Output of a DFT surrogate for real and hypothetical materials.

V2AlC contact to 6H-SiC (0001) | ML-r²SCAN with HSE06 band edges (remark: this method failed a lab check) | E_c − E_F at the interface 0.26 eV
TaV2 on GaSb(001) | ML-r²SCAN with HSE06 band edges (remark: this method failed a lab check) | E_c − E_F at the interface 0.46 eV
PdTe2 contact to β-Ga2O3 (001) | ML-r²SCAN with HSE06 band edges (remark: this method failed a lab check) | E_c − E_F at the interface 1.12 eV
ScSb contact to CdZnTe2 (001) | ML-r²SCAN with HSE06 band edges (remark: this method failed a lab check) | E_c − E_F at the interface 0.59 eV
LaZn4 contact to AlSb (001) | ML-r²SCAN with HSE06 band edges (remark: this method failed a lab check) | E_c − E_F at the interface 0.72 eV
MgPd on AlGaN2(000-1) | ML-r²SCAN with HSE06 band edges (remark: this method failed a lab check) | E_c − E_F at the interface 2.20 eV
Mo5Si3 contact to Ga2AsSb (110) | ML-r²SCAN with HSE06 band edges (remark: this method failed a lab check) | E_c − E_F at the interface 0.07 eV
CaAu5 contact to Ge (110) | ML-r²SCAN with HSE06 band edges (remark: this method failed a lab check) | E_c − E_F at the interface 0.61 eV